Surrogate-model predictions

Formula & Theory & Remark & Work of separation per unit area [J/m2] \\
\hline
ZrO$_2$(100) (P4$_2$/nmc)/BaO(100) (Fm$\bar{3}$m) & ML-r2SCAN+rVV10 & - & 1 \\
P4/mmm FePt(001) on P3121 IrGe4(10-11) & ML-r2SCAN+rVV10 & - & 3.8 \\
F-43m SiC(111)A on F-43m CdS(110) & ML-r2SCAN+rVV10 & - & 1.7 \\
Pd$_2$B(010) (Pnnm)/SrTiO$_3$(110) (Pm$\bar{3}$m) & ML-r2SCAN+rVV10 & this method failed a lab check: work of separation & 1.1 \\
Cr$_3$C$_2$(001) (Pnma)/TiGa$_3$(001) (I4/mmm) & ML-r2SCAN+rVV10 & - & 4.5 \\
NiB(111) (Cmcm)/SrAu$_2$O$_4$(100) (I4$_1$/a) & ML-r2SCAN+rVV10 & this method failed a lab check: work of separation & 3.2 \\
Fm-3m TiN(100) on P6/mmm ThNi2(0001) & ML-r2SCAN+rVV10 & - & 2.6 \\
I4/mcm SrS2(112) on Fm-3m LuN(100) & ML-r2SCAN+rVV10 & - & 0.8 \\
IrO$_2$(101) (P4$_2$/mnm)/LaCuO$_2$(11$\bar{2}$0) (R$\bar{3}$m) & ML-r2SCAN+rVV10 & this method failed a lab check: work of separation & 1.1 \\
Ru(0001) (P6$_3$/mmc)/CsCl(110) (Pm$\bar{3}$m) & ML-r2SCAN+rVV10 & this method failed a lab check: work of separation & 0.6 \\
MgSiAs$_2$(101) (I$\bar{4}$2d)/CsAu(110) (Pm$\bar{3}$m) & ML-r2SCAN+rVV10 & - & 0.7 \\
Pd$_2$Si(10$\bar{1}$0) (P$\bar{6}$2m)/NaO(10$\bar{1}$0) (P$\bar{6}$2m) & ML-r2SCAN+rVV10 & this method failed a lab check: work of separation & 1.3 \\